Estimated by a model fitted to DFT

1. 4H-SiC, Sn atom occupying a Si site beside a Cl atom occupying a C site: ML-HSE06 (remark: shallow levels aren't counted) position of the +3/+2 level above the VBM 1.63 eV